Estimates, from a fitted model

# ML-estimated T_m [kelvin]; ML-estimated thermal conductivity [W/(m K)]; ML-estimated Debye temperature [K]
SnCl4 (tin chloride), 290, 1.3, 130
Nd3TePSe5, 1500, 0.72, 230
intermetallic Ni4Sn, 1400, 37, 350
K2NaFeF6 (potassium sodium iron fluoride), 1100, 2.6, 390
intermetallic MnGa2, 1100, 12, 380
KZnBr3 (potassium zinc bromide), 620, 0.58, 140
Li2AsGa [F-43m, #216], 1100, 5.1, 380
Ba2GeTe2S2, 1400, 0.9, 180
CoGaO3 (cobalt gallium oxide), 1800, 9, 570
Mg1.44Tm0.001Mo0.559O4 (magnesium thulium molybdenum oxide), 1300, 3.5, 440
Cd3Ni4PtF18 (cadmium nickel platinum fluoride), 1100, 2.1, 320
Nd2Sb4Ir2O13, 1500, 2.0, 330
Cs3NdF6 (cesium neodymium fluoride), 1200, 0.9, 180
Cs3Rb3Ta2O8 (cesium rubidium tantalum oxide), 1300, 0.8, 170
Pb3O2, 890, 2.5, 130
intermetallic NiSnAg, 1100, 44, 250
Ta6TeO17, 1700, 2.2, 340
KCsO (potassium cesium oxide), 850, 1.2, 160
O2N3 [Cmce, #64], 230, 3.2, 200
CrPdSi (chromium palladium silicide), 1500, 5.6, 370
KGaSnS4 (potassium gallium tin sulfide), 1000, 1.4, 210
BaHg3H8, 490, 1.5, 160
Cs13Se57 [Pm-3], 610, 0.55, 130